Estimated by a model fitted to DFT

ML-HSE06 predicts that N in place of one C atom beside Bi substituting for C in diamond has a binding energy for E_F pinned at the conduction band's bottom of 2.22 eV.
estimated HSE06 predicts that a nearest-neighbor pair of Sr at an Al site and Cl at an O site in θ-Al2O3 has a binding energy (positive if they attract) (Cl_O(+1) + Sr_Al(+1) → Cl_O–Sr_Al(+2)) of 0.45 eV.
ML-HSE06 predicts that a complex of a Be_Hf substitution and a H_i interstitial in hafnon, HfSiO4 has a reaction energy gain for Be_Hf(-2) + H_i(-1) → Be_Hf–H_i(-3) of -0.71 eV.
surrogate HSE06 gives the 1NN complex of the Mg-on-Ti substitution with Sn at a site normally held by Ti in rutile TiO2 (P42/mnm) an energy gain upon Mg_Ti(-2) + Sn_Ti(0) → Mg_Ti–Sn_Ti(-2) of -0.06 eV.
ML-estimated HSE06 gives the Ge_Si-Sc_C pair in 3C-SiC (F-43m) a pair binding energy (Ge_Si(0) + Sc_C(+1) → Ge_Si–Sc_C(+1)) of 0.26 eV.
ML-estimated HSE06 gives a complex of a Ge_W substitution and niobium on the tungsten site in bulk 2H-WSe2 an equilibrium binding energy at the valence band's top of -0.02 eV.
ML-HSE06 predicts that Ge on Al's site next to interstitial O in wurtzite AlN (P63mc) has an energy released by the reaction Ge_Al(+1) + O_i(0) → Ge_Al–O_i(+1) of -0.04 eV.
ML-estimated HSE06 gives the first-neighbour pair formed by the V_Si defect and a single Be interstitial in zinc-blende SiGe (an ordered alloy) a binding energy (positive if they attract) (v_Si(0) + Be_i(0) → v_Si–Be_i(0)) of 2.12 eV.
estimated HSE06 predicts that the Fe_Sn-K_i complex in rutile SnO2 (P42/mnm) has a binding energy, neutral complex from neutral partners of 0.23 eV.
estimated HSE06 gives the P_O-Li_i pair in quartz (SiO2) (P3221) a binding energy (positive if they attract) (between neutral defects) of 4.84 eV.
surrogate HSE06 predicts that B on Ge's site next to F on O's site in rutile GeO2 has a binding energy (positive if they attract) (B_Ge(0) + F_O(+1) → B_Ge–F_O(+1)) of 0.67 eV.
estimated HSE06 predicts that the nearest-neighbour configuration of Cl substituting for N and one S atom in place of a host N atom in wurtzite GaN (P63mc) has an energy lowering upon pairing, Cl_N(+2) + S_N(+1) → Cl_N–S_N(+3) of -0.86 eV.
ML-predicted HSE06 gives a vacancy on the Si sublattice next to the Cl_O substitutional defect in sinoite (Si2N2O) a stabilization energy of the pair in Cl_O(+1) + v_Si(-4) → Cl_O–v_Si(-3) of 5.18 eV.
ML-estimated HSE06 predicts that an O interstitial beside C substituting for O in monoclinic Ga2O3 has a binding energy in the neutral charge state of 2.03 eV.
ML-estimated HSE06 predicts that Ca substituting for Zr adjacent to a single Re atom replacing Zr in monoclinic ZrO2 has a stabilization energy of the pair in Ca_Zr(0) + Re_Zr(+3) → Ca_Zr–Re_Zr(+3) of 0.29 eV.
ML-estimated HSE06 gives a complex of arsenic on the hafnium site and substitutional magnesium on the hafnium sublattice in monoclinic HfO2 a neutral-state association energy of 2.64 eV.
ML-estimated HSE06 predicts that Ge on the Zr sublattice adjacent to one Ti atom in place of a host Hf atom in HfZrO4 (Pc) (an ordered alloy) has a neutral-state association energy of 0.23 eV.
surrogate HSE06 gives the Si vacancy in the first coordination shell of substitutional Pd on the Si site in c-Si a complex binding energy with E_F at the conduction band's bottom of 2.95 eV.
ML-estimated HSE06 predicts that Pt on Ge's site next to interstitial Co in diamond-cubic Ge has an energy released by the reaction Pt_Ge(0) + Co_i(+1) → Pt_Ge–Co_i(+1) of 0.53 eV.
estimated HSE06 gives Al in place of one Si atom paired with K at a Si site in β-Si3N4 a binding energy in the neutral charge state of 1.3 eV.
ML-HSE06 predicts that substitutional P on the S sublattice next to a Ti atom occupying a Zn site in zinc-blende ZnS (F-43m) has a binding energy for P_S(-1) + Ti_Zn(+1) → P_S–Ti_Zn(0) of 0.91 eV.
surrogate HSE06 predicts that F on the O sublattice and the In-on-Mg substitution side by side in periclase (MgO) has a binding energy with the Fermi level at mid-gap of -0.64 eV.
ML-predicted HSE06 gives the nearest-neighbour pair of substitutional N on the O site and the O vacancy in cuprite Cu2O a complex binding energy with E_F at mid-gap of 0 eV.
ML-HSE06 predicts that the V_As defect next to a single As atom replacing Al in zinc-blende AlAs has an energy lowering upon pairing, As_Al(0) + v_As(+1) → As_Al–v_As(+1) of 1.73 eV.